Machine-learning estimates, not calculations

We ran ML-predicted HSE06 on Mn on the C site beside B in place of one C atom in 3C-SiC and found that its fixed-charge binding energy for B_C(0) + Mn_C(+2) → B_C–Mn_C(+2) is 1.39 eV.
When Li on Al's site next to interstitial O in sapphire (Al2O3) is calculated with ML-predicted HSE06, the binding energy of the complex formed via Li_Al(-1) + O_i(0) → Li_Al–O_i(-1) is 1.61 eV.
When N substituting for O immediately neighbouring the Sc-on-Hf substitution in monoclinic HfO2 (P21/c) is calculated with estimated HSE06 (remark: shallow levels aren't counted), the +3/+2 level, VBM-referenced is 1.5 eV.